# Output of a DFT surrogate for real and hypothetical materials (not simulated directly)

compound	method	remark	Young's modulus E [GPa]
a-Bi$_{24.7}$Ti$_{7.3}$La$_{6.6}$O$_{61.5}$	ML-r²SCAN+rVV10	a learned potential made the glass	54
a-Te$_{20.5}$Bi$_{15.4}$O$_{64.1}$	ML-r²SCAN+rVV10	a learned potential made the glass	41.2
amorphous Te48Zr45La7 oxide	ML-r²SCAN+rVV10	a learned potential made the glass	66
a-Si–P–O–N (32.8 at.% Si, 4.5 at.% P, 34.5 at.% O and 28.2 at.% N)	ML-r²SCAN+rVV10	a learned potential made the glass	144
a-NiTiH (atomic ratio Ni:Ti:H = 43:34:23, 2.115 g/cc)	ML-r²SCAN+rVV10	a learned potential made the glass	129
a-FeSiH (atomic ratio Fe:Si:H = 40:38:22, 2.174 g/cc)	ML-r²SCAN+rVV10	a learned potential made the glass	147
a-Zr$_{21.1}$Ba$_{9.3}$La$_{3.7}$Hf$_3$O$_{63}$	ML-r²SCAN+rVV10	a learned potential made the glass	90
a-ZrN (atomic ratio Zr:N = 77:23)	ML-DFT (r2SCAN)	a learned potential made the glass; the modulus is about 15% above a fully relaxed glass's	115